the La-Mn-Pt-Rh compound La9Mn16Pt4Rh3 [Ima2] was studied in ML-DFT-r2SCAN, where its formation energy from the elements equals -0.44 eV/atom.

Within ML-r2SCAN+rVV10, cesium indium arsenide (Cs3InAs2) [P21/c] is found to have a formation energy from the elements of -0.61 eV/atom.

Within ML-DFT-r2SCAN, La7Mg2Al5Rh4 [P3] is found to have a formation energy from the elements of -0.64 eV/atom.

Within ML-DFT-r2SCAN, Pt8AgIn5MgN2 [P1] is found to have a formation energy from the elements of -0.40 eV/atom.

copper magnesium sulfide (Cu3MgS8) [R-3] was studied in ML-DFT-r2SCAN, where its formation energy from the elements equals -0.38 eV/atom.

Ba8Sc4Pd6Pt3Au3 [R-3m] was studied in ML-DFT-r2SCAN, where its formation energy from the elements equals -0.76 eV/atom.

Within ML-DFT-r2SCAN, Zr10In6SeS [P3m1] is found to have a formation energy from the elements of -0.70 eV/atom.

Within ML-DFT-r2SCAN, CuTiAs2O8 [P1] is found to have a formation energy from the elements of -1.69 eV/atom.

Within ML-DFT-r2SCAN, SrZn2(AsO4)2 [P-1] is found to have a formation energy from the elements of -1.86 eV/atom.

Within ML-DFT-r2SCAN, MnCrF2 [P3] is found to have a formation energy from the elements of -2.05 eV/atom.

cadmium tin oxide (Cd4SnO5) [C2/m] was studied in ML-DFT-r2SCAN, where its formation energy from the elements equals -1.24 eV/atom.

Within ML-DFT-r2SCAN, LiPtBi [F-43m] is found to have a formation energy from the elements of -0.46 eV/atom.